Machine-learning estimates, not calculations

{"formula": "bixbyite In2O3", "case": "platinum diffusing interstitially, +4 charge state", "xc": "ML-r2SCAN", "migration barrier [eV]": 1.84}
{"formula": "GaN", "sg": "P63mc", "case": "Lu migration by the interstitial mechanism, wurtzite, charge +3", "xc": "surrogate r2SCAN", "migration barrier [eV]": 1.48}
{"formula": "θ-Al2O3", "case": "chromium diffusing interstitially, +2 charge state", "xc": "surrogate r2SCAN", "migration barrier [eV]": 0.72}
{"formula": "InP", "case": "gold diffusing interstitially, +1 charge state", "xc": "surrogate r2SCAN", "migration barrier [eV]": 0.63}